ScAsAl [P4/mmm]
functional: ML-DFT (r2SCAN)
interband ε2 (2 eV): 16

Ti₇B₁₀C₂ [P6̄m2]
functional: ML-DFT (r2SCAN)
interband ε2 (2 eV): 23

ZrRhGa₃ [Cmmm]
functional: ML-DFT (r2SCAN)
interband ε2 (2 eV): 20

ZnPtSi₂ [Pnma]
functional: ML-DFT (r2SCAN)
interband ε2 (2 eV): 20

Y₂Ni₂Zn₃ [C2/m]
functional: ML-DFT (r2SCAN)
interband ε2 (2 eV): 16

CaTcIrSi₂ [I4̄m2]
functional: ML-DFT (r2SCAN)
interband ε2 (2 eV): 15

Sc₂Mg₃Zr [P4/mmm]
functional: ML-DFT (r2SCAN)
interband ε2 (2 eV): 19

Ba₃Au₅ [R3]
functional: ML-DFT (r2SCAN)
interband ε2 (2 eV): 11

Mo₃Al₂N [P4₁32]
functional: ML-DFT (r2SCAN)
interband ε2 (2 eV): 22

Ca₅Au₄In [P4/mmm]
functional: ML-DFT (r2SCAN)
interband ε2 (2 eV): 4.3

Ti6V2Ag3Pd21 [P4/mmm]
functional: ML-DFT (r2SCAN)
interband ε2 (2 eV): 36

BaCa₅Pb₂N₃ [P3̄m1]
functional: ML-r2SCAN+rVV10
interband ε2 (2 eV): 8

Ba2Sr3Si4 [P21/c]
functional: ML-DFT (r2SCAN)
interband ε2 (2 eV): 11

YbAu₂Ir₂ [I4/mmm]
functional: ML-DFT (r2SCAN)
interband ε2 (2 eV): 24

Nb₄VS₈ [P6₃/mmc]
functional: ML-DFT (r2SCAN)
interband ε2 (2 eV): 8

Ba2Pd3AuSc4 [Pmm2]
functional: ML-DFT (r2SCAN)
interband ε2 (2 eV): 12

Nb₈V₂Mo [C2/m]
functional: ML-DFT (r2SCAN)
interband ε2 (2 eV): 25

HfSnTe₄Ir₂Pd₃ [C2]
functional: ML-DFT (r2SCAN)
interband ε2 (2 eV): 18

SiZrTaIr₂ [I4̄m2]
functional: ML-DFT (r2SCAN)
interband ε2 (2 eV): 19

Ni₂ZrIn [Fm3̄m]
functional: ML-DFT (r2SCAN)
interband ε2 (2 eV): 15

Nb3Cu2 [P4/m]
functional: ML-DFT (r2SCAN)
interband ε2 (2 eV): 25

Nb₂Pd₂GeAl [P4mm]
functional: ML-DFT (r2SCAN)
interband ε2 (2 eV): 22

Al₂Fe₃Sn [P6₃/mmc]
functional: ML-DFT (r2SCAN)
interband ε2 (2 eV): 22

YTi₂N₃ [Immm]
functional: ML-DFT (r2SCAN)
interband ε2 (2 eV): 4.0

Ba₃YZn₄ [P4/mmm]
functional: ML-DFT (r2SCAN)
interband ε2 (2 eV): 12

Pd₃SnAl₂ [P4/mmm]
functional: ML-DFT (r2SCAN)
interband ε2 (2 eV): 12

Ca₂Cu₃TiGe₄ [P4̄m2]
functional: ML-DFT (r2SCAN)
interband ε2 (2 eV): 18

Ti12ZnGa3 [P4/mmm]
functional: ML-DFT (r2SCAN)
interband ε2 (2 eV): 22

Ho2Ga6Co4Sn2Ge [C2]
functional: ML-DFT (r2SCAN)
interband ε2 (2 eV): 23

K₂C₃Ag₄In [P4̄m2]
functional: ML-DFT (r2SCAN)
interband ε2 (2 eV): 5.8

YCoAg [P4/nmm]
functional: ML-DFT (r2SCAN)
interband ε2 (2 eV): 19

Li2MgAsS4 [I-42m]
functional: ML-DFT (r2SCAN)
interband ε2 (2 eV): 1.2